Approximate values from a learned model for known or invented materials

ML-r²SCAN+rVV10 predicts that arsenic-phosphorus-tellurium-selenium glass (3 at.% As, 4 at.% P, 7 at.% Te and 86 at.% Se) (remark: a learned potential made the glass) has a formation energy per atom (E_form) of 0.09 eV atom⁻¹.

ML-r²SCAN+rVV10 gives amorphous Hf96La4 oxynitride with 10% N (remark: a learned potential made the glass) a formation energy per atom (E_form) of -3.52 eV atom⁻¹.

ML-r²SCAN predicts that cobalt-niobium-iron-yttrium glass (45 at.% Co, 21 at.% Nb, 20 at.% Fe and 14 at.% Y) (remark: a learned potential made the glass) has a formation energy per atom (E_form) of 0.09 eV atom⁻¹.

ML-r²SCAN gives iron-tantalum-boron glass (74 at.% Fe, 10 at.% Ta and 16 at.% B) (remark: a learned potential made the glass) a formation energy per atom (E_form) of 0.06 eV atom⁻¹.

ML-r²SCAN gives iron-tantalum-boron glass (60 at.% Fe, 21 at.% Ta and 19 at.% B) (remark: a learned potential made the glass) a formation energy per atom (E_form) of 0.02 eV atom⁻¹.

ML-r²SCAN+rVV10 gives Si18Y10.3Al9.9O52.5N9.3 glass (remark: a learned potential made the glass) a formation energy per atom (E_form) of -2.97 eV atom⁻¹.

ML-r²SCAN+rVV10 gives amorphous Al37Ag25Ge15Te23 (remark: a learned potential made the glass) a formation energy per atom (E_form) of -0.13 eV atom⁻¹.

ML-r²SCAN+rVV10 predicts that Si25.3B9.4Ga6.1O29.6N29.6 glass (remark: a learned potential made the glass) has a formation energy per atom (E_form) of -1.76 eV atom⁻¹.

ML-r²SCAN+rVV10 gives amorphous N57Mo43 at 2.551 g/cm³ (remark: a learned potential made the glass) a formation energy per atom (E_form) of -0.28 eV atom⁻¹.

ML-r²SCAN predicts that amorphous Zr63B27Co10 (remark: a learned potential made the glass) has a formation energy per atom (E_form) of -0.22 eV atom⁻¹.

ML-r²SCAN+rVV10 gives Si0.455C0.545:H glass (23 at.% H, mass density 2.415 g cm⁻³) (remark: a learned potential made the glass) a formation energy per atom (E_form) of 0.08 eV atom⁻¹.

ML-r²SCAN+rVV10 gives hafnium-zirconium-nitrogen-hydrogen glass (31 at.% Hf, 25 at.% Zr, 21 at.% N and 23 at.% H, mass density 2.401 g cm⁻³) (remark: a learned potential made the glass) a formation energy per atom (E_form) of -0.92 eV atom⁻¹.

ML-r²SCAN+rVV10 gives amorphous Si75La17Co8 oxynitride with 65% N (remark: a learned potential made the glass) a formation energy per atom (E_form) of -1.80 eV atom⁻¹.

ML-r²SCAN+rVV10 predicts that amorphous Si32P41N16Fe11 at 2.690 g/cm³ (remark: a learned potential made the glass) has a formation energy per atom (E_form) of -0.26 eV atom⁻¹.

ML-r²SCAN+rVV10 gives amorphous Zr73Al16Sr11 oxide (remark: a learned potential made the glass) a formation energy per atom (E_form) of -3.58 eV atom⁻¹.

ML-r²SCAN+rVV10 predicts that Al21.4Nb10.5Hf3.2O64.9 glass (remark: a learned potential made the glass) has a formation energy per atom (E_form) of -3.14 eV atom⁻¹.

ML-r²SCAN+rVV10 gives Ta21.6Bi9.7O68.7 glass (remark: a learned potential made the glass) a formation energy per atom (E_form) of -2.64 eV atom⁻¹.

ML-r²SCAN gives cobalt-scandium-germanium glass (65 at.% Co, 15 at.% Sc and 20 at.% Ge) (remark: a learned potential made the glass) a formation energy per atom (E_form) of -0.13 eV atom⁻¹.

ML-r²SCAN+rVV10 predicts that titanium-carbon-nitrogen-hydrogen glass (30 at.% Ti, 23 at.% C, 35 at.% N and 12 at.% H, mass density 2.798 g cm⁻³) (remark: a learned potential made the glass) has a formation energy per atom (E_form) of -0.67 eV atom⁻¹.

ML-r²SCAN+rVV10 gives amorphous Zr42Sn35Ge23 oxide (remark: a learned potential made the glass) a formation energy per atom (E_form) of -2.51 eV atom⁻¹.

ML-r²SCAN+rVV10 predicts that aluminum-tantalum-selenium-sulfur glass (38 at.% Al, 21 at.% Ta, 32 at.% Se and 9 at.% S) (remark: a learned potential made the glass) has a formation energy per atom (E_form) of -0.76 eV atom⁻¹.

ML-r²SCAN+rVV10 gives Zr12.8Si10Y10La7.2O37.2N22.8 glass (remark: a learned potential made the glass) a formation energy per atom (E_form) of -2.80 eV atom⁻¹.

ML-r²SCAN+rVV10 gives arsenic-tellurium-sulfur glass (2 at.% As, 61 at.% Te and 37 at.% S) (remark: a learned potential made the glass) a formation energy per atom (E_form) of 0.12 eV atom⁻¹.

ML-r²SCAN+rVV10 predicts that P19Zr11.2O69.8 glass (remark: a learned potential made the glass) has a formation energy per atom (E_form) of -2.87 eV atom⁻¹.